Estimates, from a fitted model

For each compound: ML-estimated linear expansion coefficient [10⁻⁶/K]; ML-estimated formation enthalpy [eV per atom]; ML-estimated thermal conductivity [W m⁻¹ K⁻¹]
intermetallic Zn₀.₀₃Cd₀.₉₇ = 30.2 -0.02 85
intermetallic DyAlAu = 12.4 -0.82 14.2
samarium europium cobalt selenide Sm₂Eu₂CoSe₆ = 12.8 -1.84 0.98